Estimates, from a fitted model

Columns: ML-estimated band gap energy [eV]; ML-estimated Young's modulus [GPa]; ML-estimated melting temperature T_m [K]
Ba3N0.8464Br0.0736O0.06Sb: 1.07 40.6 1300
AgBS2: 3.36 62 1000
CuAsH6C4O4: 2.87 27.5 540
B18CuH12O12: 2.87 35.4 620
AgB21K8O36: 4.38 57 1000
HgB2S4: 2.93 54 880
BaK6Pd9Se16Tb2: 1.10 38.8 1100
CsHoSiO4: 6.57 100 1800